Estimates for ideal, clean interfaces

NdMg2(110) deposited on CsBr(110) / surrogate r²SCAN+rVV10 (remark: this method failed a lab check: work of separation) / work of separation per unit area 0.5 J/m²
BaPd(010) deposited on NaF(100) / surrogate r²SCAN+rVV10 (remark: this method failed a lab check: work of separation) / work of separation per unit area 0.3 J/m²
HfTe3(001) deposited on CrB(021) / surrogate r²SCAN+rVV10 / work of separation per unit area 2.2 J/m²
NaH(100) deposited on ZnGeP2(100) / surrogate r²SCAN+rVV10 / work of separation per unit area 0.3 J/m²
PrB6(111) deposited on PbI2(0001) [4H polytype] / surrogate r²SCAN+rVV10 (remark: this method failed a lab check: work of separation) / work of separation per unit area 0.3 J/m²
OsO2(110) with a Ta(110) overlayer / surrogate r²SCAN+rVV10 (remark: this method has passed no lab check, and failed one on pairs that react) / interface separation energy 4.6 J/m²
V3B2(100) deposited on cubic GeTe(100) / surrogate r²SCAN+rVV10 (remark: this method failed a lab check: work of separation) / work of separation per unit area 3.5 J/m²
SrGa4(112) deposited on cubic TaN(100) / surrogate r²SCAN+rVV10 / work of separation per unit area 1.6 J/m²
CoSi(100) deposited on ZnTe(100) / surrogate r²SCAN+rVV10 (remark: this method failed a lab check: work of separation) / work of separation per unit area 1.3 J/m²
SnO2(101) deposited on TlAgTe(001) / surrogate r²SCAN+rVV10 / work of separation per unit area 1 J/m²
TiAlN2(001) [rock salt (100)] deposited on NdPt2(111) / surrogate r²SCAN+rVV10 / work of separation per unit area 2.3 J/m²
ScPd3(110) deposited on PtSn(10-11) / surrogate r²SCAN+rVV10 / work of separation per unit area 3.1 J/m²
TaO2(101) deposited on NaHF2(01-12) / surrogate r²SCAN+rVV10 (remark: this method failed a lab check: work of separation) / work of separation per unit area 1.3 J/m²
Gd3GaO6(110) deposited on SrSiO3(100) / surrogate r²SCAN+rVV10 / work of separation per unit area 1.4 J/m²
LaPt2(111) deposited on Ti2GaN(0001) / surrogate r²SCAN+rVV10 / work of separation per unit area 3.4 J/m²
Fd-3m ZrW2(110) on P63/mmc K3Bi(0001) / surrogate r²SCAN+rVV10 (remark: this method failed a lab check: work of separation) / work of separation per unit area 1.2 J/m²